Surrogate-model predictions

MnPt(110) covered by TaAs(103) was studied in estimated r2SCAN+rVV10, where its work of separation equals 2.74 J/m².

Hf(10$\bar{1}$0) covered by LaMg$_3$(111) was studied in estimated r2SCAN+rVV10, where its work of separation equals 2.43 J/m².